Surrogate-model predictions for known or invented materials (not first-principles results).

| crystal | symmetry | system | method | remark | result |
|---|---|---|---|---|---|
| GeLi3NaO4 | I41/a, #88 | substitutional magnesium impurity at the sodium site (Mg_Na) | ML-r2SCAN with HSE06 band edges | further charges may be stable | (0/1+) defect level above the top of the valence band 5.03 eV |
| Cs2PaS4Tl | C2221, #20 | - | ML-r2SCAN+rVV10 | - | effective hole mass 1.13 mₑ |
| glassy Ge-Sb-Te-Sn (28 at.% Sb, 26 at.% Te and 13 at.% Sn, balance Ge) | - | - | ML-r2SCAN+rVV10 | a learned potential made the glass | tensile modulus 36.8 GPa |
| CLu2O5 | Pnma, #62 | substitutional boron impurity at the carbon site (B_C) | ML-r2SCAN with HSE06 band edges | further charges may be stable | (0/1+) defect level above the top of the valence band 0.96 eV |
| AsRh4Te3 | Pmm2, #25 | (0 0 1) surface plane | ML-r²SCAN | - | workfunction 4.62 eV |
| crystalline W3Au on amorphous ZrO2 | - | - | ML-r²SCAN | a learned potential made the glass; this method failed a lab check | eWF 4.13 eV |
| Ir2Si on InP(001) | - | - | ML-r²SCAN | - | specific interfacial energy 0.77 J m-2 |
| AlCu5Te4 | P-42m, #111 | neutral aluminum-site vacancy (V_Al), Al-rich chemical potentials | ML-r²SCAN | - | formation energy 1.03 eV |
| H24N14 | C2/m, #12 | (3 1 -2) surface plane | ML-r2SCAN+rVV10 | - | VBM depth below vacuum 4.43 eV |
| glassy IGZO (Ga:Zn:In = 43:30:27) | - | - | ML-r2SCAN+rVV10 | a learned potential made the glass | density 5.81 g cm⁻³ |
| Ga2NaNiPd4 | P4/mmm, #123 | - | ML-r²SCAN | - | electron-phonon resistivity at 300 K 14.5 μΩ·cm |
| FO12Rb2Sb4Y | R-3, #148 | (3-1-21) surface plane | ML-r2SCAN+rVV10 | - | surface energy 0.89 J m-2 |